Rough figures, taken from calculations and perturbed at random

approximate DFT (r2SCAN) gives vacancy-mediated vanadium diffusion on the copper sublattice in copper a ΔE$_m$ for 3D migration of 0.48 eV.

approximate hybrid DFT (HSE06) gives Pt migration by the interstitial mechanism in InP (F-43m) (zinc-blende, charge 0) a ΔE$_m$ for 3D migration of 0.85 eV.